These calculated values have been blurred a little, so none is exact

| crystal | space group | case | theory | remark | result |
|---|---|---|---|---|---|
| diamond | - | substitutional N on the C sublattice beside Mg in place of one C atom | approximate HSE06 | - | E(+1/0) − E_VBM 1.18 eV |
| rutile SnO2 | - | Sb on Sn's site next to a vacancy of O | approximate HSE06 | - | binding energy when E_F lies at the valence band's top -0.79 eV |
| o-HfO2 | Pca21 | Sr on Hf's site next to Ta on Hf's site | approximate HSE06 | some electrons of Sr_Hf–Ta_Hf(-4) may be the host's own | complex binding energy for total charge -4 -0.05 eV |
| β-Ga2O3 | - | complex of Al replacing a Ga atom and a Be_Ga substitution | approximate HSE06 | - | binding energy (Fermi level at the conduction band's bottom) 0.4 eV |